Surrogate-model predictions

Crystal & Method & Remark & Result \\
\hline
cubic Ir(111) deposited on cubic BAs(111)B & estimated r2SCAN+rVV10 & this method failed a lab check: work of separation & work per unit area to separate the interface into two free surfaces 3.32 J/m2 \\
fcc Ni(110) deposited on cubic YH$_{2}$(110) & estimated r2SCAN+rVV10 & - & work per unit area to separate the interface into two free surfaces 2.68 J/m2 \\
Pm-3m TmIn3(100) on P63/mmc LiNbO2(0001) & estimated r2SCAN+rVV10 & this method failed a lab check: work of separation & work per unit area to separate the interface into two free surfaces 1.02 J/m2 \\
tetragonal HfSiS(001) deposited on fcc Pt(111) & estimated r2SCAN+rVV10 & - & work per unit area to separate the interface into two free surfaces 1.79 J/m2 \\
cubic YIr$_{2}$(110) deposited on hexagonal Sr(0001) & estimated r2SCAN+rVV10 & - & work per unit area to separate the interface into two free surfaces 2.66 J/m2 \\
Li(110) on top of YF$_{3}$(001) (β-YF3 type) & estimated r2SCAN+rVV10 & this method failed a lab check: a work of adhesion's change between two substrates & reversible work per unit area to separate the interface into two free surfaces 1.18 J/m2 \\
P63/mmc V2AlC(10-10) on Fm-3m Ag(100) & estimated r2SCAN+rVV10 & - & work per unit area to separate the interface into two free surfaces 1.56 J/m2 \\
Ti(0001) on top of TaN(10−11) (ε-TaN structure) & estimated r2SCAN+rVV10 & this method has passed no lab check, and failed one on pairs that react & reversible work per unit area to separate the interface into two free surfaces 4.74 J/m2 \\
fcc Ag(110) deposited on tetragonal MgF$_{2}$(100) & estimated r2SCAN+rVV10 & this method failed a lab check: work of separation & work per unit area to separate the interface into two free surfaces 0.35 J/m2 \\
emplectite BiCuS$_{2}$(001) deposited on orthorhombic Ba$_{2}$ZnBi$_{2}$(010) & estimated r2SCAN+rVV10 & - & work per unit area to separate the interface into two free surfaces 0.69 J/m2 \\
hexagonal Sr(0001) deposited on cubic TiRu(100) & estimated r2SCAN+rVV10 & - & work per unit area to separate the interface into two free surfaces 2.22 J/m2 \\
I-4 Ni3P(110) on Pm-3m Na3OCl(100) & estimated r2SCAN+rVV10 & this method failed a lab check: work of separation & work per unit area to separate the interface into two free surfaces 1.14 J/m2 \\